Surrogate-model predictions

Q: What does ML-r2SCAN+rVV10 give for the orthorhombic Cu3Al(100)/hexagonal AuSn(10-11) interface?
A: The work of separation W_sep is 2.07 J m-2.